Machine-learning estimates, not calculations

formula  method  remark  ideal work of separation (W_sep) [J m⁻²]
P42/mnm MoO2(100) on P3121 AlPO4(10-10)  ML-estimated r²SCAN+rVV10  this method failed a lab check: work of separation  1.25
orthorhombic Ni2Ge(001) covered by cubic TmTl(110)  ML-estimated r²SCAN+rVV10  -  3.49
Pnma CaTiO3(001) on R-3c AlF3(10-14)  ML-estimated r²SCAN+rVV10  -  1.46
cubic GaAs(111)A covered by rhombohedral RbHoSe2(0001)  ML-estimated r²SCAN+rVV10  -  0.29